Estimated by a model fitted to DFT

{"compound": "2H-WSe2", "space_group": "P63/mmc", "system": "C occupying one Se site with interstitial Cu as its nearest neighbour", "method": "ML-estimated HSE06", "remark": "shallow levels aren't counted", "0/-1 ionization level above the VBM [eV]": 0.58}
{"compound": "Hf0.5Zr0.5O2 in hafnia's polar orthorhombic form, with Hf and Zr in alternate (001) planes", "system": "As at a Zr site paired with a N atom occupying an O site", "method": "estimated HSE06", "binding energy of the complex formed via As_Zr(+1) + N_O(+5) → As_Zr–N_O(+6) [eV]": 0.72}
{"compound": "GeO2", "space_group": "P3121", "system": "interstitial cobalt diffusion, α-quartz, charge +1", "method": "ML-estimated r2SCAN", "energy barrier for diffusion (excluding formation) [eV]": 0.32}
{"compound": "rhombohedral LaAlO3", "system": "vacant Al site beside Cd on the Al site", "method": "ML-estimated HSE06", "remark": "shallow levels aren't counted", "+1/0 thermodynamic level (from VBM) [eV]": 0.85}
{"compound": "hexagonal La2O3", "system": "Si_La-Ni_i complex", "method": "surrogate HSE06", "binding energy (positive if they attract) (Si_La(+1) + Ni_i(+1) → Si_La–Ni_i(+2)) [eV]": 0.73}
{"compound": "wurtzite GaN", "system": "nearest-neighbor pair of Nb replacing a Ga atom and substitutional Cd on the Ga sublattice", "method": "estimated HSE06", "binding energy for all-neutral constituents [eV]": 2.92}
{"compound": "monoclinic HfO2", "space_group": "P21/c", "system": "Cd_Hf-Cr_i complex", "method": "ML-estimated HSE06", "neutral complex dissociation energy [eV]": 6.01}
{"compound": "InGaZnO4", "space_group": "P2/m", "system": "nearest-neighbor pair of a vacant Ga site and Ge at a Zn site, an ordered alloy", "method": "ML-HSE06", "defect-pair binding energy for Ge_Zn(+2) + v_Ga(0) → Ge_Zn–v_Ga(+2) [eV]": 0.4}